formula & functional & remark & n-SBH [eV] \\
\hline
NiSi$_2$(110) contact on AgYTe$_2$(001) & ML-r2SCAN+rVV10 with HSE06 band edges & this method failed a lab check & 0.68 \\
Fm-3m Ag(110) on I-4 ZnGa2Se4(100) & ML-r2SCAN+rVV10 with HSE06 band edges & this method failed a lab check & 1.17 \\
Ni$_3$Se$_2$(10$\bar{1}$1) contact on tetragonal HfO$_2$(001) & ML-r2SCAN+rVV10 with HSE06 band edges & this method failed a lab check & 1.90 \\
Fm-3m ErAs(100) on C2/c CaGa4O7(100) & ML-r2SCAN+rVV10 with HSE06 band edges & this method failed a lab check; 4f levels left out & 1.06 \\
P6/mmm NbB2(10-11) on Pmc21 AlInN2(110) [wurtzite (10-10)] & ML-r2SCAN+rVV10 with HSE06 band edges & this method failed a lab check & 0.25 \\
Ta(100) contact on Sr$_2$ZnN$_2$(110) & ML-r2SCAN+rVV10 with HSE06 band edges & this method failed a lab check & 0.07 \\
I4/mcm Ta2B(101) on P63/mmc Sc2O2S(0001) & ML-r2SCAN+rVV10 with HSE06 band edges & this method failed a lab check & 0.73 \\
P6/mmm YSi2(10-10) on Fm-3m SrSe(100) & ML-r2SCAN+rVV10 with HSE06 band edges & this method failed a lab check & 1.42 \\
V$_3$S(100) contact on RbCaF$_3$(100) & ML-r2SCAN+rVV10 with HSE06 band edges & this method failed a lab check & 1.94 \\
I4/mmm Mn3Ga(001) on P21/m ZrSe3(001) & ML-r2SCAN+rVV10 with HSE06 band edges & this method failed a lab check & 0.06 \\
RuAl(100) contact on PrOBr(001) & ML-r2SCAN+rVV10 with HSE06 band edges & this method failed a lab check; 4f levels left out & 1.67 \\
Pt$_3$Te$_4$(0001) contact on Cu$_2$HgSiTe$_4$(001) & ML-r2SCAN+rVV10 with HSE06 band edges & this method failed a lab check & 0.43 \\